Estimated by a model fitted to DFT

formula	theory	remark	work of separation W_sep [J/m²]
R-3m PtCoO2 (0001)/P63/mmc V2AlC (0001)	ML-r2SCAN+rVV10	-	8.2
AgMg(110) on KTaO3(110) (cubic perovskite structure)	ML-r2SCAN+rVV10	this method failed a lab check: a work of adhesion's change between two substrates	1.1
Pm-3m KMgF3 (110)/Pmc21 ScAlN2 (010) [wurtzite (10-10)]	ML-r2SCAN+rVV10	-	1.21
Fm-3m Rh (100)/Im-3m K (110)	ML-r2SCAN+rVV10	-	1.34
P63/mmc Os (0001)/P63/mmc Pt2Si3 (10-10)	ML-r2SCAN+rVV10	-	3.43
P42/mnm V8N (100)/P42/mnm TaO2 (100)	ML-r2SCAN+rVV10	-	3.23
I4/mmm NbGa3 (101)/P-6m2 ZrTe (10-10)	ML-r2SCAN+rVV10	-	1.02
Fm-3m TbAs (100)/Pnma IrGe (011)	ML-r2SCAN+rVV10	-	1.63
Fm-3m Ir(100) on C2/m NbTe2(20-1)	ML-r2SCAN+rVV10	-	2.01
R-3m LiCoO2 (10-14)/Fm-3m LiF (100)	ML-r2SCAN+rVV10	-	1.54
P-3m1 CaMg2N2 (10-11)/P42/mnm GeO2 (100)	ML-r2SCAN+rVV10	-	0.91
Fddd RuGa2 (111)/P-3m1 BaMg2Sb2 (10-11)	ML-r2SCAN+rVV10	-	1.35